Please note that all values here are machine-learned estimates of the indicated method's results, not actual calculations or measurements. Some random noise has been added.

The surrogate HSE06 neutral-pair binding energy for a single Pt interstitial and the Fe_i defect in adjacent positions in the LaAlO3 (R-3c) lattice is 1.0 eV.
Surrogate r2SCAN puts the segregation energy (final minus initial energy as the dopant leaves the semiconductor interior for the best interface site) for the Ag interstitial located at the Si(111)/Mo3Ge boundary (remark: an idealized interface) at -2.5 eV.
With the surrogate r2SCAN functional, the dopant segregation energy (best interface site relative to the semiconductor interior, negative if the interface is preferred) for an interstitial Au atom at the boundary between Si(110) and a film of IrSi (MnP type) (remark: an idealized interface) works out to -2.3 eV.
The film-substrate work of separation (including relaxation, with the impurity remaining on the surface where it is more stable) for NbB(010) (CrB structure) coated with In(101), with 5.2e14 atoms/cm² of O at the boundary (remark: this method has passed no lab check, and failed one on pairs that react), according to surrogate r2SCAN+rVV10, is about 2.0 J/m2.
The pairing energy (isolated neutral defects minus neutral pair, positive if bound) for one F atom in place of a host N atom and a single Au interstitial side by side in GaN (P63mc), according to surrogate HSE06, is 3.3 eV.
Next is the 1NN complex of the Mo-on-Zn substitution with F occupying one Te site in zinc-blende ZnTe, where surrogate HSE06 puts the binding energy (separated minus paired, all defects neutral) at 0.58 eV.
The surrogate HSE06 binding energy (cost of moving the two defects far apart, all species neutral) for interstitial Ta and one C atom in an interstitial position in adjacent positions in the GeO2 (P42/mnm) lattice is about 1.9 eV.
This section concerns an extra H atom between lattice sites at the interface that Si(111) forms with Sn (remark: an idealized interface), whose segregation energy per atom (most stable interface position minus a position inside the semiconductor) in surrogate r2SCAN is about -1.2 eV.
Evaluating the pair binding energy (neutral charge states, negative if unbound) for GaSb with substitutional O on the Sb site sitting right next to F occupying one Sb site with surrogate HSE06 gives 1.3 eV.
The relaxed separation energy per unit area that surrogate r2SCAN assigns to the interface between Au(111) and Co-ended FeSi-type CoSi(111) containing 9.0 B atoms per square nanometre (remark: not checked against measurements) is about 1.40 J/m2.
Entry for the Rh(001)/ZnGa2O4(001) (spinel structure) stack with 1.2e15 Cl atoms per square centimetre between the layers (remark: this method failed a lab check: a work of adhesion's change between two substrates): surrogate r2SCAN+rVV10 relaxed adhesion energy (work per area to split the interface, minimized over which surface keeps the impurity) = 0.5 J/m².
Applied to the F vacancy in CaF2 after capturing an interstitial N atom, surrogate HSE06 gives the neutral-pair binding energy (positive when the pair is more stable than its separate neutral parts) as 5.5 eV.
If you need the pair binding strength (energy by which the neutral pair lies below its separate neutral constituents) for a defect pair in Si with Li on a host lattice site next to one Ag atom in an interstitial position, surrogate HSE06 gives 3.6 eV.
Applied to the Sc5Sn3 (relaxed from COD 8104090)/Si(001) heterointerface hosting interstitial H (remark: an idealized interface), surrogate r2SCAN gives the segregation energy (best interface site versus semiconductor bulk, negative values favour pile-up) as -2.24 eV.
If you need the stepwise interstitial binding energy for a dopant-vacancy complex of composition SbV in silicon with an interstitial Mo atom attached (remark: all defects neutral), surrogate HSE06 gives about 2.4 eV.
